Estimates, from a fitted model

Columns: ML-estimated point of fusion [K]; ML-estimated thermal conductivity [W/(m K)]; ML-estimated bulk modulus [GPa]; ML-estimated hardness [GPa]
K3LaI6 825, 0.58, 11.2, 0.51
Mo0.63Hf0.37 2521, 48.2, 200, 6.4
Ce3Zn8Cu2 1115, 16.4, 73, 3.48
Ba0.5Sr0.5F2 1537, 3.56, 60, 1.36
FePt5 1629, 20.5, 260, 2.17
Lu26Fe8Si9 1520, 1.70, 80, 6.8
Cs3ErCl6 1117, 0.67, 16.3, 0.58
Ca0.94Zr0.06Ga2 1236, 12.7, 55, 3.44
Tl2LaBr5 806, 0.395, 20.0, 0.439
Gd0.9Y0.1S1.007O0.015 2407, 13.6, 98, 4.41
Yb2Sn17 660, 20.0, 49.5, 1.00
BaGa2Te4 1198, 1.08, 24.1, 1.65
NaReTe4 931, 1.39, 25.3, 1.22
Ag5Br2N 827, 0.54, 48.4, 0.84
SnOF2 1324, 8.2, 41.3, 4.24
VFe2 1734, 15.7, 203, 11.3
Al2FeSe4 (space group Fd-3m) 1430, 2.33, 51, 2.99
In4(As2S6)3 821, 1.48, 19.6, 1.18
TlCd5I11 696, 0.416, 15.8, 0.59
Ca0.93Sr0.07F2 1572, 5.9, 82, 1.83
BaBI2Cl3 580, 0.55, 14.0, 1.04
NaAl4Cr 1202, 6.6, 71, 3.96
EuHoO3 2494, 4.06, 150, 8.5
RbNi3 1124, 16.6, 56, 3.03